A fitted model's guesses for materials that may not exist (not first-principles results).

ML-r²SCAN run on AlTaSi2O8 in I-4m2 finished: highest phonon frequency ω_max = 1151 cm^-1